## CaCo2Si2 [Cmcm], neutral vacancy on the Ca sublattice (VCa), Ca-rich limit
ML-DFT (r2SCAN) results
defect formation energy without geometry optimisation: 3.52 eV

## Ti4Mn3Fe3O16F9 [P-1]
ML-r²SCAN+U results
maximum spin moment within an atomic sphere: 3.82 μB

## MgRh3B [Pm-3m]
ML-DFT-PBEsol results
calculated density: 8.64 g/cm³

## Zr8FePd3 [C222]
ML-DFT (r2SCAN) results
relative change in magnetic moment per unit volumetric strain, (dM/M)/(dV/V): 2.60

## amorphous Si47W31Ti22 oxide
ML-r²SCAN+rVV10 results
remark: a learned potential made the glass
mean cation coordination number: 4.50

## C14H12CoBr4O2 [C2/c]
ML-r²SCAN+rVV10 results
predicted band gap volume deformation potential: 0.35 eV

## SrCaMnTiO6 [P4mm]
ML-hybrid DFT (HSE06) results
predicted minimum direct band gap: 2.28 eV

## Ni2SnO4 [Pbam], at 300 kelvin
ML-DFT (r2SCAN) results
heat capacity at constant volume (C_v): 3.04 MJ/(m³ K)